Output of a DFT surrogate for known or invented materials (not simulated directly):

ML-DFT (r2SCAN) run on a-Se0.48Si0.32In0.2 (remark: a learned potential made the glass) finished: dielectric constant κ (static) = 13
ML-HSE06 on a learned potential's paths run on Sr2Ti6O13 [C2/m, no. 12], strontium hopping between interstitial positions, ion charge: 2, path: the easiest finished: migration barrier = 2.3 eV
ML-DFT (r2SCAN) run on La in the Al matrix (T = 900 K) finished: free energy of grain boundary segregation = -1.8 eV
ML-r2SCAN+rVV10 run on V(110) on SrO(110) (rock salt structure) (remark: this method failed a lab check) finished: W_sep = 2.1 J m-2
ML-DFT (r2SCAN) run on a-Sn0.43Mg0.29Si0.22In0.06O1.68 (remark: a learned potential made the glass) finished: dielectric constant κ (static) = 11
ML-r2SCAN+rVV10 run on N13H13F3O3Se [Cc, no. 9] finished: mh* = 19 mₑ
ML-r2SCAN+rVV10 run on ML α-In2Se3 (octahedral In down)/Ag(111) interface finished: Wad (unrelaxed) = 0.9 J m-2
ML-DFT (r2SCAN) run on Sc2MoC2Se [P-3m1, no. 164], (01-11) slab finished: surface energy = 0.9 J m-2